Within ML-DFT (r2SCAN), intermetallic Ba5CoIn2 (Pbam) is found to have a maximum spin moment within an atomic sphere of 1.60 μB. Mn2Co3 (R-3m) was studied in ML-DFT (r2SCAN), where its maximum spin moment within an atomic sphere equals 3.41 μB. Within ML-DFT (r2SCAN), LaMn4Sn2 (P42/mnm) is found to have a maximum spin moment within an atomic sphere of 3.95 μB. the radium indium iridium oxide RaInIrO6 (P312) was studied in ML-DFT (r2SCAN), where its maximum spin moment within an atomic sphere equals 0.72 μB. Fe3Ti5N8 (C2/m) was studied in ML-DFT (r2SCAN), where its maximum spin moment within an atomic sphere equals 3.14 μB. Within ML-DFT (r2SCAN), intermetallic Ta2MnCo2 (P4/mbm) is found to have a maximum spin moment within an atomic sphere of 2.82 μB. the rubidium chromium tin bromide RbCrSn2Br8 (P63/m) was studied in ML-r²SCAN+U+rVV10, where its maximum spin moment within an atomic sphere equals 2.97 μB. the thallium chromium selenide TlCrSe2 (P-3m1) was studied in ML-r²SCAN+rVV10, where its maximum spin moment within an atomic sphere equals 3.01 μB. Within ML-r²SCAN+U, the scandium plutonium oxide ScPuO3 (Pnma) is found to have a maximum spin moment within an atomic sphere of 4.43 μB. Fe4V6Ca2B2S6O15 (C2/c) was studied in ML-r²SCAN+U, where its maximum spin moment within an atomic sphere equals 3.39 μB. Hf2Fe7BiN4 (Pmn21) was studied in ML-DFT (r2SCAN), where its maximum spin moment within an atomic sphere equals 2.66 μB. AgGaVYO6 (P-1) was studied in ML-r²SCAN+U, where its maximum spin moment within an atomic sphere equals 0.82 μB.